Surrogate-model predictions

At the surrogate HSE06 level, Pt interstitial with charge +2 in rock-salt MgO shows a migration energy of 1.24 eV.
According to ML-predicted HSE06, C migration by the interstitial mechanism in AlN (P63mc) (wurtzite, charge 0) has an energy barrier for diffusion (excluding formation) of 1.78 eV.
According to surrogate HSE06, As hopping via vacancies in ZnS (F-43m) (zinc-blende, on S's site, paired with a vacancy of S, charge -1) has a diffusion barrier of 2.78 eV.
According to ML-predicted HSE06, Mn on the In site paired with a In vacancy [-3] in In2O3 (bixbyite) has a diffusion barrier of 2.08 eV.
According to ML-predicted r2SCAN, mobile interstitial Be in charge state 0 in zinc-blende GaSb has a long-range migration barrier of 0.7 eV.
According to ML-estimated r2SCAN, Co on interstitial sites in the +1 charge state in YF3 (orthorhombic) has a kinetic barrier to long-range diffusion of 1.39 eV.
At the ML-estimated r2SCAN level, Mn_i^+1 in Al2O3 (θ-phase) shows a kinetic barrier to long-range diffusion of 0.31 eV.
At the ML-estimated r2SCAN level, C migration by the vacancy mechanism in Si3N4 (P63/m) (β-phase, on N's site, paired with a vacancy of N, charge -2) shows a migration barrier of 4.68 eV.
According to surrogate HSE06, F atom at an interstitial site with charge +1 in GaN (P63mc) (wurtzite) has a migration enthalpy of 2.38 eV.
At the estimated r2SCAN level, Ta on interstitial sites in the +3 charge state in ZnSe (F-43m) (zinc-blende) shows an energy barrier for diffusion (excluding formation) of 1.38 eV.
At the ML-predicted r2SCAN level, diffusing C interstitials [+2] in rhombohedral YOF shows a migration barrier of 1.13 eV.
At the ML-r2SCAN level, the F_Cu–V_Cu complex in fcc Cu shows a migration barrier of 0.78 eV.
At the estimated HSE06 level, Pt migration by the interstitial mechanism in ZrSiO4 (I41/amd) (zircon-type, charge 0) shows a migration barrier of 0.63 eV.
According to ML-estimated r2SCAN, interstitial I atoms in charge state +3 in ZrO2 (tetragonal) has an activation energy for migration of 1.72 eV.
According to estimated HSE06, interstitially diffusing Co [0] in GaP (zinc-blende) has a migration barrier of 0.43 eV.
At the ML-predicted r2SCAN level, Nb substituting Si and migrating via a Si vacancy in charge state -1 in 4H-SiC shows a migration barrier of 4.62 eV.
According to estimated HSE06, the +2 state of Re_Si–V_Si pair in silicon has a long-range migration barrier of 2.13 eV.
According to ML-predicted r2SCAN, vacancy-assisted Sc on Si sites (with V_Si) in C54 TiSi2 has a migration barrier of 1.47 eV.
According to estimated r2SCAN, Au on Rh moving with a neighbouring V_Rh in Rh (fcc) has a diffusion barrier of 1.79 eV.
At the ML-r2SCAN level, Ag(C) diffusing via V(C) carrying total charge +2 in diamond shows a diffusion barrier of 7.7 eV.
At the ML-predicted r2SCAN level, Mg(Au) diffusing via V(Au) in Au (fcc) shows a kinetic barrier to long-range diffusion of 0.55 eV.
According to ML-predicted r2SCAN, the +1 state of N_O with a neighbouring V_O in HfO2 (Pca21) (polar orthorhombic) has a kinetic barrier to long-range diffusion of 1.32 eV.
At the ML-HSE06 level, interstitial vanadium diffusion in rhombohedral AlLaO3 (1+ charge state) shows a migration barrier of 1.76 eV.
According to ML-predicted r2SCAN, Cr on interstitial sites in the 0 charge state in GaAs (zinc-blende) has a migration barrier of 0.6 eV.